Properties predicted by machine learning for possibly hypothetical materials:

Q: What does ML-r²SCAN give for Li2Tl3In2Ir3Cl18 (space group P21)?
A: The valence-band hole effective mass is 7.1 mₑ.

Q: What does ML-r2SCAN+rVV10 give for the (100) surface of Ac3BSe6 (space group Cmc21) (from the bulk band edges)?
A: The E_vac − E_VBM is 4.93 eV.

Q: What does ML-r²SCAN give for Sc3Zr4MoN8 (space group I4/mmm, #139)?
A: The bulk elastic modulus is 251 GPa.

Task: estimate the ML-r²SCAN result for a dilute Pt solute in fcc copper.
Answer: solution energy relative to the elemental solute -0.59 eV

Q: What does ML-DD-RSH-CAM give for Nb on Mo's site in MoTe2 (space group P-6m2) (remark: further charges may be stable)?
A: The E(0/-) - E_VBM is 0.20 eV.

Q: What does ML-r²SCAN give for the a-HfO2/AgTc interface, with 4.5 O/nm² at the interface (remark: a learned potential made the glass)?
A: The unrelaxed work of separation is 2.28 J m-2.

Task: estimate the ML-r²SCAN result for a dilute Zn solute in A15 elemental chromium.
Answer: solution energy relative to the elemental solute 0.76 eV

Q: What does ML-r2SCAN+rVV10 with HSE06 band edges give for the cubic zinc sulfide (110)/tetragonal Ba2ZrS4(110) heterojunction?
A: The valence-band offset (ZnS minus Ba2ZrS4) is 0.02 eV.

Q: What does ML-r²SCAN give for Tb4Zr3Al2Zn (space group Cmcm)?
A: The modulus of elasticity in shear is 36.6 GPa.

Q: What does ML-r2SCAN+U give for BaTi2O2(100) surface (space group I41/amd, #141)?
A: The surface energy per unit area is 0.76 J m-2.

Task: estimate the ML-r²SCAN result for Cr3Rh2Ir3 (space group Immm, #71).
Answer: plasma frequency ωp 4.46 eV

Task: estimate the ML-r²SCAN result for technetium monocarbide (TcC) (space group I41md, #109).
Answer: ρ(300 K) 18.2 micro-ohm cm

Q: What does ML-r2SCAN+rVV10 give for amorphous Ta30Te56Se14 (remark: a learned potential made the glass)?
A: The Young's modulus is 32.2 GPa.

Task: estimate the ML-RPBE result for Co3AgGe4(001) surface (space group Pm, #6).
Answer: *CO adsorption energy ΔE from RPBE -1.14 eV

Task: estimate the ML model of a dielectric-dependent hybrid with spin–orbit coupling result for a KxNa1−xNbO3 (x = 0.5)/lanthanum gallate heterostructure, pseudomorphic on KTaO3(001) (remark: this method failed a lab check).
Answer: conduction-band offset (LaGaO3 minus K0.5Na0.5NbO3) 2.44 eV

Q: What does ML-r2SCAN with HSE06 band edges give for germanium(111) covered by MgY (remark: this method failed a lab check)?
A: The electron barrier height is 0.43 eV.

Task: estimate the ML-r²SCAN result for SrTiN2 (space group P4/nmm, #129).
Answer: static εr 25.4

Q: What does ML-r²SCAN give for SrReH9 (space group Cmcm)?
A: The modulus of elasticity in shear is 19.2 GPa.

Q: What does ML-RPBE give for the (11-21) surface of Au3Si4P4H (space group P3m1)?
A: The *CH3 adsorption energy ΔE from RPBE is 0.23 eV.

Task: estimate the ML-r2SCAN+rVV10 with HSE06 band edges result for Cr(110) on Ga2O3(11−20) (corundum structure).
Answer: electron barrier height 0.27 eV

Task: estimate the ML-r²SCAN result for a dilute Mo solute in bcc elemental tantalum.
Answer: solution energy relative to the elemental solute -0.34 eV

Q: What does ML-r²SCAN give for Zr and Al on each other's sites in Zr3Be8Al5Co10 (space group P-1, #2) (charge: 0)?
A: The site-exchange energy for two neighboring atoms is 1.33 eV.

Task: estimate the ML model of the study of adsorption in HSE06+D4 (starting from r2SCAN's structures) result for a (10-11) slab of triiron tetraoxide (Fe3O4) (space group R-3, #148).
Answer: ΔE_F* (HSE06+D4) -0.49 eV

Q: What does ML-HSE give for CsPdCr2Rh8 (space group Pmc21, #26)?
A: The predicted band gap is 0.00 eV.